Every entry in this file is a machine-learned estimate of what the listed functional would return, not a calculated or measured result. Some random noise has been added.

Property: bulk-to-interface transfer energy (dopant energy at the best interface site minus that in the semiconductor); system: Nb at an interstitial site at the interface that SiGe(001) forms with amorphous Ca0.8Ge0.2O1.2 (remark: an idealized interface; a learned potential made the glass); estimated r2SCAN value: -0.41 eV.
The estimated r2SCAN functional places the solute segregation energy (energy with the dopant at its preferred interface site less that with it in the semiconductor) for a single Cl interstitial at the plane of contact between WSi2 and SiGe(110) (remark: an idealized interface) at -2.3 eV.
As for Bi at a site normally held by Ge located at the Ge(001)/YSn3 boundary (remark: an idealized interface), the interfacial dopant segregation energy with estimated r2SCAN comes out at about -1.41 eV.
For one Se atom in place of a host Si atom placed at the NbGe2-on-Si(110) interface (remark: an idealized interface), the dopant segregation energy (positive if the dopant prefers the semiconductor interior to every interface site) at the estimated r2SCAN level of theory is -2.6 eV.
For an extra Zr atom between lattice sites at the interface of Si(111) with an overlayer of Pd5In3 (relaxed from COD 1539292) (remark: an idealized interface), the estimated r2SCAN best-site segregation energy (interface minus semiconductor interior) is -2.23 eV.
With exchange and correlation described by estimated r2SCAN, the interfacial segregation energy (energy at the preferred interface site, taking the semiconductor interior as zero) for C on a host lattice site at an interface site in the In/Si(111) stack (remark: an idealized interface) is about -0.2 eV.
Method: estimated r2SCAN; property: interfacial segregation energy; structure: the FeGe/Ge(001) interface with a substitutional Ga atom (remark: an idealized interface); value: about -0.4 eV.
Note that the estimated r2SCAN interface segregation energy for the Fe_i defect at the Ta5Si3 (relaxed from COD 1528331)/SiGe(001) interface (remark: an idealized interface) is -3.2 eV.
Applied to B on a host lattice site in the interfacial region of Zr5Ge3 (Mn5Si3 type)/Si(110) (remark: an idealized interface), estimated r2SCAN gives the segregation energy (best interface site versus semiconductor bulk, negative values favour pile-up) as -1.36 eV.
Checked the estimated r2SCAN minimum segregation energy (interface minus semiconductor interior, at the most favourable site) for the Zr_i defect where Hf5Ge3 meets Si(001) (remark: an idealized interface) and got -3.8 eV.
